{"compound": "Zn₃AsBr₃", "space_group": "P2₁3, no. 198", "system": "temperature: 300", "method": "ML-r²SCAN", "mean κ_lat at 300 K with no phonon–isotope scattering (r2SCAN phonon BTE) [W/(m·K)]": 0.47}
{"compound": "LaTaN3", "space_group": "P21/c", "method": "ML-r²SCAN", "mean κ_lat at 300 K with no phonon–isotope scattering (r2SCAN phonon BTE) [W/(m·K)]": 5.0}
{"compound": "Ba3U2TaSi6O24", "space_group": "Cmcm", "method": "ML-r²SCAN", "mean κ_lat at 300 K with no phonon–isotope scattering (r2SCAN phonon BTE) [W/(m·K)]": 1.36}
{"compound": "C8H12Br2O", "space_group": "P-1", "method": "ML-r²SCAN", "mean κ_lat at 300 K with no phonon–isotope scattering (r2SCAN phonon BTE) [W/(m·K)]": 1.26}
{"compound": "YbMoO₄Cl", "space_group": "P1̄, no. 2", "method": "ML-r²SCAN", "mean κ_lat at 300 K with no phonon–isotope scattering (r2SCAN phonon BTE) [W/(m·K)]": 2.46}
{"compound": "SrCuYTe₃ (strontium copper yttrium telluride)", "space_group": "Cmcm, no. 63", "method": "ML-r²SCAN+rVV10", "mean κ_lat at 300 K with no phonon–isotope scattering (r2SCAN phonon BTE) [W/(m·K)]": 1.44}
{"compound": "CsBiSnS₄ (cesium bismuth tin sulfide)", "space_group": "P2₁2₁2₁, no. 19", "system": "temperature: 300 K", "method": "ML-r²SCAN+rVV10", "lattice thermal conductivity κl in the absence of isotopic disorder [W/(m·K)]": 0.61}
{"compound": "Rb₃ScS₃ (rubidium scandium sulfide)", "space_group": "C2/m, no. 12", "method": "ML-r²SCAN+rVV10", "mean κ_lat at 300 K with no phonon–isotope scattering (r2SCAN phonon BTE) [W/(m·K)]": 0.67}
{"compound": "CsTl₂TcBrF₈", "space_group": "P1, no. 1", "system": "temperature: 300 K", "method": "ML-r²SCAN", "lattice thermal conductivity κl in the absence of isotopic disorder [W/(m·K)]": 0.35}
{"compound": "Cs₂PdF₄ (cesium palladium fluoride)", "space_group": "C2/m, no. 12", "system": "temperature: 300 K", "method": "ML-r²SCAN", "lattice thermal conductivity κl in the absence of isotopic disorder [W/(m·K)]": 0.88}
{"compound": "Y₃MnTeS₇", "space_group": "P6₃, no. 173", "system": "temperature: 300 K", "method": "ML-r²SCAN", "lattice thermal conductivity κl in the absence of isotopic disorder [W/(m·K)]": 1.24}
{"compound": "MgIn₅SbAs₄S₄", "space_group": "Ccc2, no. 37", "system": "temperature: 300 K", "method": "ML-r²SCAN+rVV10", "lattice thermal conductivity κl in the absence of isotopic disorder [W/(m·K)]": 4.0}